Rough figures, taken from calculations and perturbed at random.

The approximate HSE data give the E$_{CBM}$ - E(-1/0) for Li on Ga's site in β-Ga2O3 (C2/m) as about 2.43 eV.
The approximate HSE metastable E$_{CBM}$ - E(-1/0) for a gallium–antimony divacancy (V$_{\mathrm{Ga}}$–V$_{\mathrm{Sb}}$) in gallium(III) antimonide is about 0.04 eV.
According to approximate HSE, the binding energy E$_b$ for E$_F$ at the CBM (> 0 is attractive) for the Cd-N pair (Cd$_{\mathrm{In}}$–N$_{\mathrm{P}}$) in indium(III) phosphide equals about 0.29 eV.
If you need the E(0/+1) - E$_{VBM}$ for the Ga-H pair (Ga$_{\mathrm{Hf}}$–H$_{\mathrm{i}}$) in hafnium zirconate (Pc, an ordered alloy), approximate HSE gives 1.11 eV.
Turning to Be substituting for Ge or Si at the Si$_{0.5}$Ge$_{0.5}$/Si(111) heterointerface (1.95×10¹⁴ per cm²) (remark: the alloy is an ordered stand-in), the approximate HSE solute segregation energy ΔE$_{seg}$ referenced to a bulk-like site in Si amounts to -0.6 eV.
The p-type barrier height that approximate r2SCAN+rVV10 with HSE06 band edges assigns to P4/mmm TiAl(101) on P63mc AlN(11-20) (remark: this method failed a lab check: a barrier's change between two metals on one substrate) is 3.06 eV.
For an interstitial hydrogen atom at the interface of Al$_{0.5}$Ga$_{0.5}$As grown on (001)-oriented GaAs (1.56×10¹⁴ per cm²), the bulk-to-interface segregation energy ΔE$_{seg}$ (Al$_{0.5}$Ga$_{0.5}$As bulk reference) expected from approximate r²SCAN is 0.01 eV.
For the binding energy E$_b$ for neutral defects (> 0 is attractive) for the In-In pair (In$_{\mathrm{Ga}}$–In$_{\mathrm{Ga}}$) in gallium(III) arsenide, the approximate HSE value is -0.35 eV.
For LaAl0.75Sc0.25O3/SrHf0.25Ge0.75O3 on LaAl0.75Sc0.25O3(001), we find the approximate dielectric-dependent hybrid + SOC VBO (first layer relative to the second layer) to be 0.15 eV.
Based on approximate HSE, the binding energy E$_b$ for neutral defects (> 0 is attractive) for the Ag-Li pair (Ag$_{\mathrm{Zn}}$–Li$_{\mathrm{Zn}}$) in zinc(II) oxide (remark: a level of Li_Zn(0) may be missing; Li_Zn probably holds its hole too weakly here) is estimated at about 0.87 eV.
This section concerns the vacancy-H pair (V$_{\mathrm{Ti}}$–H$_{\mathrm{i}}$) in rutile titania (remark: sensitive to the host's soft mode), whose metastable E$_{CBM}$ - E(-2/-1) in approximate HSE is 1.8 eV.
The E(+2/+3) - E$_{VBM}$ obtained with approximate PBE0 for the N-Zn pair (N$_{\mathrm{O}}$–Zn$_{\mathrm{Al}}$) in α-aluminium oxide (remark: the host may rearrange around N_O–Zn_Al(+3)) is 1.17 eV.
The table lists the approximate HSE binding energy E$_b$ for neutral defects (> 0 is attractive) for the As-Cl pair (As$_{\mathrm{Si}}$–Cl$_{\mathrm{i}}$) in elemental silicon as about 1.2 eV.
For the Na-Na pair (Na$_{\mathrm{Ca}}$–Na$_{\mathrm{Ca}}$) in calcium difluoride (Fm$\bar{3}$m), the E(-2/-1) - E$_{VBM}$ expected from approximate PBE0 is 2.63 eV.
Density functional theory with approximate HSE puts the E$_{CBM}$ - E(-2/-1) for C on N's site next to Zn on Al's site in wurtzite AlN (P63mc) at 2.6 eV.
For interstitial Si diffusion in rhombohedral yttrium oxide fluoride (+4 charge state) (remark: In r2SCAN a form with the displaced host atom further from the guest, or the host further rearranged, lies up to 0.3 eV below the lowest compact form; In r2SCAN the search met a form with two or more host atoms on other elements' sites, 2.6 eV under the path's top; The r2SCAN search in 96 sites also met a path whose top is at only about 1.6 eV; The lowest form's or the saddle's largest moves, in the smaller cell and then in HSE06, add up to over 0.8 Å, so HSE06's value is less sure), we find the approximate r²SCAN (0 0 1) in-plane migration barrier to be about 2.2 eV.
Modelling Ge migration by the interstitial mechanism in YF3 (Pnma, orthorhombic, charge +4) with approximate r²SCAN, one finds that the upper limit of the migration energy for three-dimensional diffusion is 2.37 eV.
Checked the approximate LDA (VASP, on a learned potential's structure, mesh ang: 32) E$_{seg}$ per defect for the Σ13(510) boundary of Mo with O occupying interstitial position 1 and got -2.2 eV.
